Estimates, from a fitted model

Columns: ML-estimated out-of-plane lattice constant [Å]; ML-estimated formation enthalpy [eV/at.]; ML-estimated thermal conductivity [W/(m K)]; ML-estimated characteristic Debye temperature [K]; ML-estimated rigidity [GPa]
As2LaPtZn [P-3m1, No. 164] = 7.99, -0.96, 4.5, 253, 41.0
Al2OPt2Yb [I4/mmm, No. 139] = 7.51, -1.69, 16, 297, 71
MgPPt [P6_3/mmc, No. 194] = 6.99, -0.78, 10, 270, 43.3
B4Ga3Pd9 [P-62c, No. 190] = 6.42, -0.43, 23, 289, 53
CsMn2Se2 [I4/mmm, No. 139] = 12.56, -1.03, 1.3, 182, 13.9
FOPr [P4/nmm, No. 129] = 9.46, -4.15, 4.6, 383, 56
H6RhSr [R-3, No. 148] = 9.48, -0.34, 2.5, 326, 21.7
AlBaHSn [P3m1, No. 156] = 4.969, -0.56, 3.9, 284, 29.9